Q: What does ML-r2SCAN+U shifted to the HSE06 gap give for LaO3V (P6_3cm)?
A: The refractive index for 589 nm light polarised normal to the c axis is 2.25.